Surrogate-model predictions

formula	case	method	remark	(-4/-3) defect level above the top of the valence band [eV]
monoclinic HfO2	La_Hf–O_Hf center	estimated HSE06	shallow levels aren't counted	4.52